Predictions of a model fitted to DFT for known or invented materials

ML-r2SCAN meta-GGA gives triclinic C<sub>24</sub>H<sub>20</sub>Br<sub>2</sub>N<sub>2</sub>O<sub>4</sub> in P-1 a mean κ<sub>lat</sub> at 300 K with no phonon–isotope scattering (r2SCAN phonon BTE) of 1.43 W/mK.

ML-r²SCAN+U predicts that pyroxene MnNaGe<sub>2</sub>O<sub>6</sub> (absolute temperature 300 K) has an isotope-pure lattice thermal conductivity (LTC) of 4.8 W/mK.

ML-r²SCAN+rVV10 gives trigonal magnesium iodide (MgI<sub>2</sub>) in P-3m1 a mean κ<sub>lat</sub> at 300 K with no phonon–isotope scattering (r2SCAN phonon BTE) of 2.71 W/mK.

ML-r²SCAN+rVV10 predicts that Li3Ga9P6Se6S2 in P21/c (at 300 K) has an isotope-pure lattice thermal conductivity (LTC) of 5.9 W/mK.

ML-r2SCAN meta-GGA gives monoclinic BaCd<sub>2</sub>V<sub>2</sub>O<sub>8</sub> in P2<sub>1</sub>/c (absolute temperature 300 K) an isotope-pure lattice thermal conductivity (LTC) of 0.80 W/mK.

ML-r²SCAN+rVV10 gives rhombohedral cesium yttrium selenide (CsYSe<sub>2</sub>) in R-3m (absolute temperature 300 K) an isotope-pure lattice thermal conductivity (LTC) of 3.3 W/mK.

ML-r2SCAN meta-GGA gives trigonal InSi<sub>4</sub>Ag<sub>2</sub>RhO<sub>12</sub> in P-3m1 (absolute temperature 300 K) an isotope-pure lattice thermal conductivity (LTC) of 3.4 W/mK.

ML-r²SCAN+U predicts that rhombohedral cobalt fluoride (CoF<sub>3</sub>) in R-3c (absolute temperature 300 K) has an isotope-pure lattice thermal conductivity (LTC) of 15.4 W/mK.

ML-r²SCAN+rVV10 gives orthorhombic rubidium sodium tantalum telluride (Rb<sub>2</sub>NaTaTe<sub>4</sub>) in Fddd a mean κ<sub>lat</sub> at 300 K with no phonon–isotope scattering (r2SCAN phonon BTE) of 0.301 W/mK.

ML-r2SCAN meta-GGA predicts that Cu3U2O9 in P-1 (at 300 K) has an isotope-pure lattice thermal conductivity (LTC) of 3.6 W/mK.

ML-r2SCAN meta-GGA gives tetragonal TiZnAg2S4 in I-4, No. 82 (T = 300 K) an isotope-pure lattice thermal conductivity (LTC) of 0.74 W/mK.

ML-r2SCAN meta-GGA predicts that ZnSi10C10 in R3 (temperature: 300) has a mean κ<sub>lat</sub> at 300 K with no phonon–isotope scattering (r2SCAN phonon BTE) of 91 W/mK.